Machine-learning estimates, not calculations

- cubic Ag2O (110)/orthorhombic Ca3AsN (100) stack: estimated r2SCAN+rVV10 work of separation 2.4 J/m^2
- Ama2 Sr2SnS4(100) on P21/m HfSe3(10-1): estimated r2SCAN+rVV10 work of separation 0.5 J/m^2
- Pnnm CuSe2(010) on I4/mmm SrGa4(112): estimated r2SCAN+rVV10 work of separation 1.1 J/m^2
- P63/mmc Mg(10-11) on P4/mmm TiAlN2(001) [rock salt (100)]: estimated r2SCAN+rVV10 work of separation 1.6 J/m^2
- hexagonal Sr (0001)/orthorhombic BaZnF4 (110) stack: estimated r2SCAN+rVV10 (remark: this method failed a lab check: work of separation) work of separation 1.9 J/m^2
- orthorhombic CaAg (010)/orthorhombic BaZnF4 (010) stack: estimated r2SCAN+rVV10 (remark: this method failed a lab check: work of separation) work of separation 0.6 J/m^2
- Fm-3m Ni(100) on Ibam Ba2ZnSb2(010): estimated r2SCAN+rVV10 (remark: this method failed a lab check: work of separation) work of separation 1.8 J/m^2
- tetragonal LaCuOS (001)/hexagonal SrCuAs (10-10) stack: estimated r2SCAN+rVV10 work of separation 1.4 J/m^2
- orthorhombic CoGe2 (110)/rhombohedral RbDyO2 (10-14) stack: estimated r2SCAN+rVV10 (remark: this method failed a lab check: work of separation) work of separation 1 J/m^2
- R-3m Ti8C5(0001) on C2/c CaAl4O7(110): estimated r2SCAN+rVV10 (remark: this method failed a lab check: work of separation) work of separation 2.5 J/m^2
- Sn (100)/NbC (110) (rock salt type) interface: estimated r2SCAN+rVV10 (remark: this method has passed no lab check, and failed one on pairs that react) work of separation 2.3 J/m^2
- fcc Ni (100)/rhombohedral LaCuO3 (01-12) stack: estimated r2SCAN+rVV10 work of separation 3.8 J/m^2
- P4/nmm ZrSiS(001) on Fm-3m LaMg3(100): estimated r2SCAN+rVV10 work of separation 1.3 J/m^2
- L12 VRh3 (111)/cubic ScB12 (111) stack: estimated r2SCAN+rVV10 work of separation 5.8 J/m^2
- P63/mmc V2GaC(0001) on P4/nmm SrHCl(001): estimated r2SCAN+rVV10 (remark: this method failed a lab check: work of separation) work of separation 0.8 J/m^2
- Cmcm ZrSi2(021) on P63/mmc MnAs(10-10): estimated r2SCAN+rVV10 work of separation 1.8 J/m^2